amorphous Sr47Si28Al17Y8 oxide
functional: ML-r2SCAN
remark: a learned potential made the glass
estimated bandgap energy with band tails included: 4.07 eV